Al(111) on Hf-ended SrHfO3(010) (orthorhombic perovskite structure) by ML-r²SCAN+rVV10 (remark: this method failed a lab check) → work of separation 1.15 J/m²
amorphous Si90C10 at 2.458 g/cm³ by ML-r²SCAN+rVV10 (remark: a learned potential made the glass) → formation energy 0.27 eV/atom
P42/mnm MnO2(110) on P-31m CdAs2O6(10-10), fit 2 by ML-r²SCAN+rVV10 with HSE06 band edges → valence offset (film less substrate) 1.32 eV
RuB2/β-Ga2O3 (001) Schottky junction by ML-r²SCAN with HSE06 band edges (remark: this method failed a lab check) → electron barrier 0.30 eV
tetragonal FeIn2Al2Ti2O6 [No. 141] by ML-r²SCAN+U → bulk modulus 136 GPa
hexagonal VYO3 [No. 194], (0001) facet, from the bulk band edges by ML-r²SCAN+U → ionization potential 4.20 eV
CsTmHgS3 [Cmcm] by ML-r²SCAN+rVV10 → mean lattice thermal conductivity with one isotope of each element at 300 K by the Boltzmann equation in r2SCAN 1.34 W/(m K)
HfMo2 on AlN(0001) by ML-r2SCAN meta-GGA → interface energy 1.82 J/m²
clinopyroxene NiCaGe2O6, (110) facet by ML-r²SCAN+U → ionization potential 7.09 eV
PdGa/In2AsP (110) Schottky junction by ML-r²SCAN with HSE06 band edges (remark: this method failed a lab check) → electron barrier 0.01 eV
trigonal IrPdNiO6 [No. 163], vacancy-mediated O self-diffusion, ion charge: -2, path: the easiest by ML-r²SCAN+U on a learned potential's paths → migration barrier 1.46 eV
orthorhombic PdBa3Se4 [No. 47] by ML-r²SCAN+rVV10 → plasma frequency 1.44 eV